Surrogate-model predictions

NbSb2(20-1) (C2/m) with a HfGe2(010) (Cmcm) overlayer; surrogate r2SCAN+rVV10; W_sep: 2.01 J m-2
Sc5Si3(0001) (P63/mcm) with a Be(10-11) (P63/mmc) overlayer; surrogate r2SCAN+rVV10; W_sep: 2.56 J m-2
Li3Sb(111) (Fm-3m) with a SrPd2(111) (Fd-3m) overlayer; surrogate r2SCAN+rVV10 (remark: this method failed a lab check: work of separation); W_sep: 1.36 J m-2
Ba2ZnN2(101) (I4/mmm) with a Pt(110) (Fm-3m) overlayer; surrogate r2SCAN+rVV10 (remark: this method failed a lab check: work of separation); W_sep: 2.09 J m-2
Bi12SiO20(110) (I23) with an Ag(110) (Fm-3m) overlayer; surrogate r2SCAN+rVV10 (remark: this method failed a lab check: work of separation); W_sep: 0.86 J m-2
PbCl2(100) (Pnma) with a ScSb(100) (Fm-3m) overlayer; surrogate r2SCAN+rVV10 (remark: this method failed a lab check: work of separation); W_sep: 0.63 J m-2
Pm-3m LaMg(111) on P42/mnm MoO2(100); surrogate r2SCAN+rVV10; W_sep: 3.54 J m-2
HoTl(110) (Pm-3m) with a Pt(110) (Fm-3m) overlayer; surrogate r2SCAN+rVV10; W_sep: 4.67 J m-2
BN(110) (F-43m) with a Nb5Te4(100) (I4/m) overlayer; surrogate r2SCAN+rVV10 (remark: this method failed a lab check: work of separation); W_sep: 0.32 J m-2
ScAlN2(010) (Pmc21) [wurtzite (10-10)] with a CuBS2(101) (I-42d) overlayer; surrogate r2SCAN+rVV10; W_sep: 1.92 J m-2
LaMg3(100) (Fm-3m) with a NbO(100) (Pm-3m) overlayer; surrogate r2SCAN+rVV10; W_sep: 2.05 J m-2
P-6m2 MoP(0001) on P4/nmm LaOF(100); surrogate r2SCAN+rVV10 (remark: this method failed a lab check: work of separation); W_sep: 1.37 J m-2
Nb3B2(110) (P4/mbm) with a Ta2Ni(110) (I4/mcm) overlayer; surrogate r2SCAN+rVV10; W_sep: 5.47 J m-2
In(001) (I4/mmm) with a Ni3Si(111) (Pm-3m) overlayer; surrogate r2SCAN+rVV10; W_sep: 2.2 J m-2
TaS2(0001) (P63/mmc) with a PtSe2(0001) (P-3m1) overlayer; surrogate r2SCAN+rVV10; W_sep: 0.36 J m-2
BaSnO3(100) (Pm-3m) with an ErMg(110) (Pm-3m) overlayer; surrogate r2SCAN+rVV10 (remark: this method failed a lab check: work of separation); W_sep: 3.41 J m-2
CaCO3(10-14) (R-3c) with a ThN(100) (Fm-3m) overlayer; surrogate r2SCAN+rVV10 (remark: this method failed a lab check: work of separation); W_sep: 1.02 J m-2
TiAl(101) on VSi-ended V3Si(001) (A15 structure); surrogate r2SCAN+rVV10 (remark: this method has passed no lab check, and failed one on pairs that react); W_sep: 4.18 J m-2
NbN(10-11) (P-6m2) with a TaN(10-11) (P-62m) overlayer; surrogate r2SCAN+rVV10; W_sep: 3.49 J m-2
MoO2(10-1) (P21/c) with a Co2B(211) (I4/mcm) overlayer; surrogate r2SCAN+rVV10; W_sep: 1.8 J m-2
Bi2Ru2O7(111) (Fd-3m) with an YGa2(11-20) (P6/mmm) overlayer; surrogate r2SCAN+rVV10; W_sep: 2.78 J m-2
NaCl(110) (Fm-3m) with an Ir(110) (Fm-3m) overlayer; surrogate r2SCAN+rVV10 (remark: this method failed a lab check: work of separation); W_sep: 0.94 J m-2
Rb2O(110) (Fm-3m) with a SrGa4O7(001) (C2/c) overlayer; surrogate r2SCAN+rVV10; W_sep: 1.01 J m-2
PtCoO2(11-20) (R-3m) with a Pd5B2(201) (C2/c) overlayer; surrogate r2SCAN+rVV10; W_sep: 2.46 J m-2
VNi3(112) (I4/mmm) with an YCu5(0001) (P6/mmm) overlayer; surrogate r2SCAN+rVV10; W_sep: 4.17 J m-2
P-3m1 Ni2In3(10-10) on P-3m1 Ag2BaS2(10-11); surrogate r2SCAN+rVV10 (remark: this method failed a lab check: work of separation); W_sep: 1.06 J m-2
SrV2O6(100) (Pnma) with an Y2C(0001) (R-3m) overlayer; surrogate r2SCAN+rVV10 (remark: this method failed a lab check: work of separation); W_sep: 2.24 J m-2
Mg(0001)/Nb2O5(110) interface; surrogate r2SCAN+rVV10 (remark: this method failed a lab check: a work of adhesion's change between two substrates); W_sep: 1.48 J m-2
P42/mnm CrO2(110) on R-3m Y2C(0001); surrogate r2SCAN+rVV10; W_sep: 4.77 J m-2
Pm-3m K3OI(110) on C2/c NdNbO4(22-1); surrogate r2SCAN+rVV10; W_sep: 0.34 J m-2
P42/mnm GeO2(110) on Fd-3m ZnRh2O4(110); surrogate r2SCAN+rVV10; W_sep: 1.93 J m-2
Cu2MgSiSe4(010) (Pmn21) with a K2Se3(110) (Cmc21) overlayer; surrogate r2SCAN+rVV10; W_sep: 0.44 J m-2